These calculated values have been blurred a little, so none is exact

Within approximate r2SCAN, interstitial arsenic diffusion in polar orthorhombic HfO$_{2}$ (Pca2$_{1}$) (q = +5) is found to have a migration barrier (along [0 0 1]) of 2.5 eV.
Within approximate HSE06, the yttrium–zirconium complex (Y$_{Al}$–Zr$_{Al}$) in alpha-Al$_{2}$O$_{3}$ (R$\bar{3}$c) is found to have a binding energy (positive if they attract) (Y_Al(0) + Zr_Al(0) → Y_Al–Zr_Al(0)) of 0.59 eV.
Within approximate HSE06, the yttrium–hydrogen complex (Y$_{Hf}$–H$_{i}$) in ordered Hf$_{0.5}$Zr$_{0.5}$O$_{2}$ (Pc) (alloy in an ordered configuration) is found to have a binding energy (positive if they attract) (Fermi level at mid-gap) of 0 eV.
The fluorine–oxygen complex (F$_{O}$–O$_{i}$) in beta-Ga$_{2}$O$_{3}$ (C2/m) was studied in approximate HSE06 (remark: the host may rearrange around F_O–O_i(+1); F_O–O_i(-1) has rearranged away from the named sites), where its transition level below conduction band (+1/-1) equals 3.01 eV.